Predictions of a model fitted to DFT for real and hypothetical materials (not calculations).

When MoS2 monolayer contacted by Nb(110) is calculated with ML-r2SCAN+rVV10, the unrelaxed interfacial cleavage energy is 2.29 J/m2.

When Ag2MgGeSe4 (I-42m) is calculated with ML-r2SCAN, the high-frequency dielectric constant ε∞ (r2SCAN) is 7.46.

We ran ML-HSE06 on a learned potential's paths on Al migration by the vacancy mechanism in Al3O3(PO4) (R3m) (charge: 3, path: the easiest) and found that its migration barrier Em is 1.36 eV.

When orthorhombic IrOsY (Amm2) is calculated with ML-r2SCAN, the bulk elastic modulus is 214 GPa.